Compound, Space group, Theory, Resistivity times mean free path along worst axis [×10⁻¹⁶ Ω m²]
Sc4CoNi2Zn, R-3m, ML-DFT-r2SCAN, 16.7